Approximate values: calculated results with some random noise added.

Checked the approximate r2SCAN meta-GGA three-dimensional diffusion barrier (upper limit) for S_i migration in orthorhombic YF3 (-2 charge state) and got 1.26 eV.
The approximate r2SCAN meta-GGA result for the three-dimensional diffusion barrier (upper limit) of P_i migration in rutile SnO2 (+5 charge state) (remark: r2SCAN's barrier changed by +0.60 eV from the smaller supercell to the larger, so it may not be converged in the cell's size) is about 2.98 eV.
The approximate r2SCAN meta-GGA result for the three-dimensional diffusion barrier (upper limit) of Zn migration by the interstitial mechanism in Al2O3 (C2/m, θ-phase, charge 0) is 3.07 eV.
The approximate r2SCAN meta-GGA result for the three-dimensional diffusion barrier (upper limit) of Ti_i migration in ordered zinc-blende InGaAs2 (+2 charge state, unpaired electrons: 2) is about 1.3 eV.
Within approximate r2SCAN meta-GGA, the three-dimensional diffusion barrier (upper limit) for vacancy-mediated tin diffusion on the hafnium sublattice in polar orthorhombic HfO2 (-4 charge state) (remark: The r2SCAN search in the smaller supercell gave a path whose top lies 0.5 eV above this path's highest saddle in that same cell; The r2SCAN search in 96 sites also met a path whose top is at only about 2.2 eV) comes to about 3.84 eV.
